# Properties predicted by machine learning for possibly hypothetical materials (not simulated directly)

Calculations on a (1 0 0) slab of CdS8Ti4 (F-43m) with ML-r²SCAN yield an E_vac − EF of 5.07 eV.